Crystal & Symmetry & Functional & Result \\
\hline
(100)-oriented Ni₂RhSb surface & I4̄m2, tetragonal & an ML model of the study of adsorption in HSE06+D4 (starting from r2SCAN's structures) & H adsorption energy (HSE06+D4) -0.83 eV \\
(111)-oriented CaPd₂ surface & Fd3̄m, cubic & ML-r²SCAN & E_ads of CO (r2SCAN) -2.37 eV \\
(201)-oriented YPd₁₄Au surface & P4/mmm, tetragonal & ML-RPBE & adsorption energy of atomic chlorine at the GGA-RPBE level -1.15 eV \\
(001)-oriented Li₂HgSnTe₄ surface & I4̄2m, tetragonal & an ML model of the study of adsorption in HSE06 (starting from r2SCAN+rVV10's structures) & HSE06 ΔE_ads(S) 0.63 eV \\
(213̄1)-oriented Ti₇InBi₁₃ surface & R3, rhombohedral & ML-RPBE & adsorption energy of atomic hydrogen at the GGA-RPBE level -0.09 eV \\
(101̄0)-oriented ScOs₂BC₂ surface & P6₃/mmc, hexagonal & ML-RPBE & adsorption energy of atomic hydrogen at the GGA-RPBE level -0.60 eV \\
(112̄2)-oriented Hf₂N₂Te surface & P6₃/mmc, hexagonal & an ML model of the study of adsorption in HSE06+D4 (starting from r2SCAN's structures) & H adsorption energy (HSE06+D4) -0.29 eV \\
(0001)-oriented CoRh₃ surface & P6₃/mmc, hexagonal & an ML model of the study of adsorption in HSE06 (starting from r2SCAN's structures) & CO adsorption energy (HSE06) -2.03 eV \\